Machine-learning estimates for possibly hypothetical materials.

According to ML-DFT (r2SCAN), trigonal K3InSb2O6 (P-3m1, No. 164) has a hole effective mass mp* of 1.6 m_e.
At the ML-DFT (r2SCAN) level, trigonal Hf3Zr2Sn3O16 (P-3m1, No. 164) shows a static k value of 21.
At the ML-DFT (r2SCAN) level, the neutral Ru vacancy (VRu) in monoclinic RuIr2 (C2/m, No. 12) (Ru-rich growth conditions) shows a formation energy of 2.1 eV.
According to ML-hybrid DFT (HSE06), rhombohedral Sr2AuN (R-3m, No. 166) has an electronic dielectric constant of 9.
According to ML-DD-RSH-CAM, Sc replacing Cs (ScCs) in tetragonal CsZn4As3 (P4/mmm, No. 123) (remark: further charges may be stable) has an E(+1/0) - E_VBM of 0.9 eV.
According to ML-HSE06 + spin-orbit coupling, the Ga0.125In0.875As/Al0.875In0.125P heterojunction, pseudomorphic on In0.125Al0.875As(001) (remark: this method failed a lab check) has a conduction-band offset (In0.125Al0.875P minus In0.875Ga0.125As) of 0.5 eV.
At the ML-DFT (r2SCAN) level, tetragonal Mn2Al12Co2Ni27Pd3 (P4/mmm, No. 123) shows an intraband plasma frequency of 3.5 eV.
According to ML-DFT (r2SCAN), a Zr6FeAl2/ZnS (001) Schottky contact has an energy per unit interface area of -0.6 J/m².